{"formula": "In₂ThFe₈PbGe₆Si₂", "sg": "P4/mmm", "xc": "ML-r2SCAN", "rigidity modulus [GPa]": 51}
{"formula": "Ba₀.₅Pb₀.₅Zr₀.₅Sn₀.₅O₃/CaSnO₃ heterojunction on a (001) SrTiO₃ substrate", "xc": "an ML model of a dielectric-dependent hybrid + spin-orbit coupling", "remark": "this method failed a lab check", "conduction band lineup (CaSnO₃ measured from Ba₀.₅Pb₀.₅Zr₀.₅Sn₀.₅O₃) [eV]": -0.18}
{"formula": "ordered Hg₀.₅Cd₀.₅S", "sg": "Pna2₁", "xc": "ML-r2SCAN", "incompressibility [GPa]": 58}
{"formula": "CuPd(110) bonded to HfO₂(110) (polar orthorhombic hafnia type)", "xc": "ML-r²SCAN+rVV10 with HSE06 band edges", "electron Schottky barrier [eV]": 3.21}
{"formula": "amorphous HfO₂ with a crystalline IrMo metal gate, interfacial oxygen 2 nm⁻²", "xc": "ML-r2SCAN", "remark": "a learned potential made the glass; this method failed a lab check", "effective work function of the metal on the dielectric [eV]": 4.61}
{"formula": "ZnAl₂S₄(100) (Fd3̄m) with a BAs(111)B (F4̄3m) overlayer", "xc": "ML-r²SCAN+rVV10 with HSE06 band edges", "valence band lineup (BAs measured from ZnAl₂S₄) [eV]": 2.24}
{"formula": "ZnAlSbTe", "sg": "R3m", "case": "Cr substitutional on Zn (CrZn)", "xc": "ML-HSE06", "remark": "further charges may be stable", "trap level Et − Ev (−1/0) [eV]": 1.10}
{"formula": "amorphous HfO₂ with a largely disordered PtNi metal gate", "xc": "ML-r2SCAN", "remark": "a learned potential made the glass; this method failed a lab check", "effective work function of the metal on the dielectric [eV]": 4.97}